Formula & Symmetry & Functional & Result \\
\hline
K4NaAcSc2In2Te10 & P-1 & ML-r2SCAN & ε$_{inf}$ 6.29 \\
Ba2CuSnGe2RuO10 & P-1 & ML-r2SCANh & ε$_{inf}$ 3.98 \\
manganese tetrafluoride & I4$_1$/a & ML-r2SCAN+U and HSE06 & ε$_{inf}$ 2.71 \\
manganese orthosilicate & R$\bar{3}$ & ML-HSE06 & ε$_{inf}$ 3.00 \\
K$_8$GdSc$_7$Te$_2$O$_{14}$ & P$\bar{1}$ & ML-HSE06 & ε$_{inf}$ 3.85 \\
RbY(SO$_4$)$_2$ & I$\bar{4}$ & ML-r2SCAN & ε$_{inf}$ 2.86 \\
Be$_2$(BO$_3$)Cl & R$\bar{3}$c & ML-r2SCAN & high-frequency dielectric constant ε$_∞$ (r2SCAN) 2.44 \\
MnPbF6 & R-3 & ML-r2SCAN+U and HSE06 & ε$_{inf}$ 2.71 \\
Dy$_2$Au$_6$S$_3$O$_9$ & P$\bar{1}$ & ML-HSE06, on the structure from r2SCAN & optical dielectric constant ε$_∞$ calculated with HSE06 5.29 \\
NiSnF$_6$ & R$\bar{3}$ & ML-HSE06 & ε$_{inf}$ 2.25 \\
colquiriite-type LiCaCoF$_6$ & - & ML-HSE06 & ε$_{inf}$ 2.23 \\
BaMgBeF$_6$ & P$\bar{3}$1c & ML-HSE06 & ε$_{inf}$ 1.94 \\
FrAgCl2 & C2/c & ML-HSE06 & ε$_{inf}$ 2.87 \\
Fr3Rb3LiGdSe8 & R-3m & ML-r2SCAN+rVV10 and PBEsol & ε$_{inf}$ 5.38 \\
BaBiO$_2$Cl & Cmcm & ML-r2SCAN & high-frequency dielectric constant ε$_∞$ (r2SCAN) 3.81 \\
Na$_2$CoO$_3$ & Cmce & ML-HSE06 & ε$_{inf}$ 3.88 \\
SrCaNb$_2$As$_2$O$_{12}$ & P2$_1$ & ML-HSE06 & ε$_{inf}$ 3.61 \\
C4H12Cl2MnO4 & P21/c & ML-r2SCAN+rVV10 and HSE06 & ε$_{inf}$ 2.42 \\
CdZn$_2$S$_3$ & Cmc2$_1$ & ML-r2SCAN & high-frequency dielectric constant ε$_∞$ (r2SCAN) 5.43 \\
LuHfNbO6 & P312 & ML-r2SCAN & ε$_{inf}$ 4.57 \\
Zn$_4$Co$_2$Si$_3$O$_{15}$ & Pmmm & ML-r2SCAN & high-frequency dielectric constant ε$_∞$ (r2SCAN) 4.66 \\
SrAl2O4 & R-3m & ML-r2SCAN and r2SCAN+rVV10 & ε$_{inf}$ 2.75 \\
RbGaVF$_6$ & P312 & ML-r2SCAN+U and HSE06 & ε$_{inf}$ 1.96 \\
La$_5$Bi$_9$Sb$_6$O$_{30}$ & P4$_2$/mnm & ML-HSE06 & ε$_{inf}$ 5.00 \\